Estimates for ideal, clean interfaces

Compound  Method  Remark  Result
Ni3Si (110) [Pm-3m] on an InNbO4 (010) [P2/c] substrate  ML-predicted r²SCAN+rVV10  this method failed a lab check: work of separation  work of separation per unit area 2.02 J/m^2
TiN (001)/NaF (110) stack  ML-predicted r²SCAN+rVV10  this method failed a lab check: a work of adhesion's change between two substrates  interface separation energy 0.72 J/m^2
Pt2Si (101) [I4/mmm] on a Sc2C (01-11) [P-3m1] substrate  ML-predicted r²SCAN+rVV10  -  work of separation per unit area 3.02 J/m^2
Ba2TiO4 (001) [P2_1/c] on a PbI2 (0001) [P6_3mc] [4H polytype] substrate  ML-predicted r²SCAN+rVV10  -  work of separation per unit area 0.34 J/m^2